Estimated by a model fitted to DFT

## hexagonal Ti5Si3(10-10) on cubic TbNiSb(110)
ML-r²SCAN+rVV10 results
remark: this method failed a lab check: work of separation
W_sep: 2.92 J m-2

## KCl(001)/Fe(110) interface
ML-r²SCAN+rVV10 results
remark: this method failed a lab check: a work of adhesion's change between two substrates
W_sep: 0.44 J m-2

## cubic TbTe(100) on cubic SrZrO3(100)
ML-r²SCAN+rVV10 results
remark: this method failed a lab check: work of separation
W_sep: 1.2 J m-2

## cubic Ta(100) on W(100) [Pm-3n]
ML-r²SCAN+rVV10 results
W_sep: 5.53 J m-2

## Pm-3m SmRh(100) on Fd-3m Bi2Ru2O7(100)
ML-r²SCAN+rVV10 results
W_sep: 4.46 J m-2

## tetragonal MoSi2(001) on cubic Th(111)
ML-r²SCAN+rVV10 results
W_sep: 3.54 J m-2

## cubic SrTl(110) on tetragonal TbPO4(110)
ML-r²SCAN+rVV10 results
remark: this method failed a lab check: work of separation
W_sep: 0.92 J m-2

## cubic C(100) on trigonal MgCl2(0001)
ML-r²SCAN+rVV10 results
W_sep: 0.29 J m-2

## ZnTiO3(10−14)/Hf(0001) interface
ML-r²SCAN+rVV10 results
remark: this method failed a lab check: a work of adhesion's change between two substrates
W_sep: 2.86 J m-2

## cubic NdMg2(111) on cubic CsAu(110)
ML-r²SCAN+rVV10 results
remark: this method failed a lab check: work of separation
W_sep: 1 J m-2

## cubic Mo3Ge(100) on tetragonal NbAs(001)
ML-r²SCAN+rVV10 results
W_sep: 5.15 J m-2

## tetragonal CuAl2(101) on cubic VH2(111)
ML-r²SCAN+rVV10 results
W_sep: 1.91 J m-2